Predictions of a model fitted to DFT for known or invented materials (not simulated directly):

1. Zn₃Zr₄N₇(010) surface (#12): ML-DFT (r2SCAN) workfunction 3.1 eV
2. amorphous SiO2/HfO2 with an oxide layer of 75% Y and 25% Be: ML-DFT (r2SCAN) (remark: a learned potential made the glass; this method failed a lab check; the HfO2 is largely crystalline) threshold voltage shift -0.30 V
3. PbBeGe₂N₄ (#82): ML-DFT (r2SCAN) (remark: without LO-TO splitting) highest optical phonon frequency at Γ 811 1/cm
4. Si₁₉Te₈ (#161), As incorporated on the Si sublattice: an ML model of the study of a defect (r2SCAN, against HSE06's band edges) (remark: further charges may be stable) E_form (mid-gap Fermi level, growth conditions favoring the defect) 0.6 eV
5. Rh, dilute W dopant: ML-DFT (r2SCAN) solution energy referenced to the solute's elemental chemical potential -1.1 eV
6. NaSbF₆ (#1): ML-DFT (r2SCAN) r2SCAN high-frequency relative permittivity 1.9
7. LiCuMgGeS₄(010) surface (#7): ML-RPBE DFT (RPBE) adsorption energy for H* 1.0 eV
8. interface of β-In₀.₂₅Ga₁.₇₅O₃ with β-Al₀.₇₅In₀.₅Ga₀.₇₅O₃, (001) orientation, at the in-plane lattice constant of β-Al₀.₇₅In₀.₅Ga₀.₇₅O₃: an ML model of a dielectric-dependent hybrid + SOC (remark: this method failed a lab check) barrier height for holes going from β-In₀.₂₅Ga₁.₇₅O₃ to β-Al₀.₇₅In₀.₅Ga₀.₇₅O₃ 0.0 eV
9. C2/m TaSb2(20-1) on P63/mmc MoSe2(0001): ML-r2SCAN+rVV10 with HSE06 band edges (remark: this method failed a lab check) barrier height Φ_Bn 0.8 eV
10. MoO(OH) (#11): ML-r2SCAN+U and HSE06 low-frequency dielectric constant 9
11. AlZrN₂ (#166): ML-DFT (r2SCAN) shear elastic modulus 156 GPa
12. RaReH9 (P4): ML-DFT (r2SCAN) (remark: without LO-TO splitting) highest optical phonon frequency at Γ 2234 1/cm
13. K₃TlNbO₃F₃ (#9): ML-hybrid DFT (HSE06) predicted band gap 4.1 eV
14. Rb₄SrCd₃F₁₂ (#229): ML-DFT (r2SCAN) hole effective mass 1.2 mₑ
15. Sb dissolved in Ta at 800 K: ML-DFT (r2SCAN) segregation free energy at grain boundaries (ΔF_seg) -0.7 eV
16. SnSi2O6 (P42/mnm): ML-DFT (r2SCAN) ΔH_f -2.4 eV atom⁻¹